ML estimates for known or invented materials:

Formula  Functional  Remark  Electron barrier from the first layer into the second [eV]
PbTiO3/BiGa0.75In0.25O3 on GdScO3(001)  an ML model of a dielectric-dependent hybrid + SOC  this method failed a lab check  0.73
interface of LaScxY1−xO3 (x = 0.75) with PbTiO3 (substrate: SrTiO3(001))  an ML model of a dielectric-dependent hybrid + SOC  this method failed a lab check  -2.95
β-Al1.5In0.25Ga0.25O3/β-Al1.25In0.25Ga0.5O3 on β-In0.25Ga1.75O3(010)  an ML model of a dielectric-dependent hybrid + SOC  this method failed a lab check  -0.22
interface of β-Y2O3 with β-(AlxGa1−x)2O3 (x = 0.125) (substrate: β-Al0.25Ga1.75O3(001))  an ML model of a dielectric-dependent hybrid + SOC  this method failed a lab check  -1.63
interface of β-Al1.5In0.25Ga0.25O3 with β-Al0.75In0.5Ga0.75O3 (substrate: β-Al0.75In0.25GaO3(010))  an ML model of a dielectric-dependent hybrid + SOC  this method failed a lab check  -1.02
LaScO3/NaTaO3 on PrScO3(001)  an ML model of a dielectric-dependent hybrid + SOC  this method failed a lab check  -2.21
interface of β-AlInxGa1−xO3 (x = 0.5) with β-Al1.25In0.5Ga0.25O3 (substrate: β-Al0.75In0.25GaO3(001))  an ML model of a dielectric-dependent hybrid + SOC  this method failed a lab check  0.32
interface of CaSnO3 with YLuO3 (substrate: PbSnO3(001))  an ML model of a dielectric-dependent hybrid + SOC  this method failed a lab check  2.99
interface of BaSnO3 with SrHfxSn1−xO3 (x = 0.5) (substrate: SrTiO3(001))  an ML model of a dielectric-dependent hybrid + SOC  this method failed a lab check  3.27
interface of BaSnO3 with KTaxNb1−xO3 (x = 0.5) (substrate: CaZr0.75Ti0.25O3(001))  an ML model of a dielectric-dependent hybrid + SOC  this method failed a lab check  0.09
β-Al0.75In0.25GaO3/β-Al1.5Ga0.5O3 on β-In0.75Ga1.25O3(010)  an ML model of a dielectric-dependent hybrid + SOC  this method failed a lab check  0.77
Na0.5Ag0.5NbO3/BaSnO3 on LSAT(001)  an ML model of a dielectric-dependent hybrid + SOC  this method failed a lab check  0.14